Estimates, from a fitted model

# ML-estimated thermal conductivity [W/(cm K)]; ML-estimated melting point T_m [K]; ML-estimated volume per atom [Å³]; ML-estimated highest zone-center phonon frequency [cm⁻¹]; ML-estimated Debye temperature Θ_D [K]
SiSe5: 0.0139 571 27.8 474 150
GeC: 5.4 2030 11.92 772 740
O6RbTbTi2: 0.0209 1840 12.43 820 490
SrCo1.72Ni0.28As2: 0.118 1361 18.41 272 260
Zr3In7Fe: 0.136 1415 20.9 215 270
AlV0.97Si0.03Fe2: 0.238 1893 11.75 390 660
CdSi0.75Ge0.25N2Ho0.02O0.03: 0.077 1780 12.31 958 510
Nb3FeO6: 0.0277 1768 11.46 726 490